Values estimated by a neural network for known or invented materials (not calculations)

Al0.625Ga0.375P0.3125Sb0.6875/In0.625Ga0.375As0.75Sb0.25 heterojunction, strained to GaAs (001) | ML-HSE06 + SOC (remark: this method failed a lab check) | valence band offset (Al0.625Ga0.375P0.3125Sb0.6875 relative to In0.625Ga0.375As0.75Sb0.25): -0.11 eV
ordered Mg0.75Hg0.25S [Pmn21, #31], Li substitutional on Hg (LiHg) | ML-r2SCAN with HSE06 band edges (remark: further charges may be stable) | (0/-) level relative to the valence band maximum: 0.89 eV
K3MgMnBr9 [P6322] | ML-r2SCAN (remark: without LO-TO splitting) | maximum zone-center phonon frequency (no LO-TO splitting): 282 cm-1
FeB12S11O54 [P1, #1], single B ↔ O site swap, charge: 0 | ML-r2SCAN+rVV10 | formation energy of a pair of neighbouring anti-site defects: 5.70 eV